# Output of a DFT surrogate for materials that may not exist (not calculations)

* monoclinic Ta4CuAg3Te16Au8 (P2_1/m, #11): ML-DFT (r2SCAN) m_h* 0.69 m₀
* Ca5(AsO4)3Cl (P63): ML-DFT (r2SCAN) ε_∞ (r2SCAN) 3.05
* Ga2O3 (C2/m), interstitial C: an ML model of the study of a defect (r2SCAN, against HSE06's band edges) (remark: further charges may be stable) defect formation energy (DFE) with E_F at the center of the band gap, under defect-favoring growth conditions 3.34 eV
* orthorhombic Mo2Sn3Ca3Ba6N14 (Pna2_1, #33): ML-DD-r2SCANH with spin-orbit coupling predicted bandgap energy 3.46 eV
* hexagonal PbCa2F6 (P-6, #174): ML-DFT (r2SCAN) m_h* 3.9 m₀
* hexagonal HfLa3Sb5 (10-10) (P6_3/mcm, #193): ML-DFT (r2SCAN) E_surf 0.61 J/m^2
* Bi2MgPd3 (R-3m), (0001) surface: ML-DFT (r2SCAN) E_surf 0.61 J/m^2
* rhombohedral arsenic (R-3m, #166), dilute Fe solute: ML-r2SCAN+rVV10 solution enthalpy referenced to the pure solute element 1.23 eV